crystal & theory & free energy of segregation to grain boundaries [eV] \\
\hline
Tl in Cu at 400 K & ML-r2SCAN & -0.77 \\
Ni(Bi) alloy at 450 K & ML-r2SCAN & -1.16 \\
Ni(S) alloy at 700 K & ML-r2SCAN & -1.22 \\
Ag(F) alloy at 700 K & ML-r2SCAN & -0.60 \\
Ni(C) alloy at 750 K & ML-r2SCAN & -0.80 \\
Ni(Zn) alloy at 500 K & ML-r2SCAN & -0.18 \\
Ag(Ba) alloy at 900 K & ML-r2SCAN & -1.29 \\
La in Pt at 500 K & ML-r2SCAN & -1.42 \\
Ta(Bi) alloy at 900 K & ML-r2SCAN & -0.69 \\
Mo(N) alloy at 550 K & ML-r2SCAN & -2.17 \\
Zr in Al at 650 K & ML-r2SCAN & -0.43 \\
Mo(Be) alloy at 500 K & ML-r2SCAN & -1.36 \\
Pd(Fe) alloy at 800 K & ML-r2SCAN & -0.08 \\
Ti(Ca) alloy at 800 K & ML-r2SCAN & -0.31 \\
Pd(F) alloy at 750 K & ML-r2SCAN & -0.68 \\
W(Y) alloy at 850 K & ML-r2SCAN & -1.85 \\
Pd(Te) alloy at 800 K & ML-r2SCAN & -0.50 \\
Ru(O) alloy at 450 K & ML-r2SCAN & -1.49 \\
Se in Cu at 850 K & ML-r2SCAN & -0.78 \\
Cu(In) alloy at 900 K & ML-r2SCAN & -0.54 \\
Mg in Cu at 700 K & ML-r2SCAN & -0.45 \\
Ru(Zn) alloy at 600 K & ML-r2SCAN & -0.47 \\
Al(Y) alloy at 550 K & ML-r2SCAN & -0.93 \\
Pd in Mo at 650 K & ML-r2SCAN & -1.16 \\
K in Co at 650 K & ML-r2SCAN & -1.87 \\
Ag(F) alloy at 600 K & ML-r2SCAN & -0.61 \\
Pd in W at 700 K & ML-r2SCAN & -1.49 \\
Ru in Au at 700 K & ML-r2SCAN & -0.10 \\
Au(Pt) alloy at 500 K & ML-r2SCAN & -0.06 \\
Sb in Ni at 550 K & ML-r2SCAN & -0.74 \\
Al(Ca) alloy at 500 K & ML-r2SCAN & -1.11 \\
As in Ni at 850 K & ML-r2SCAN & -0.62 \\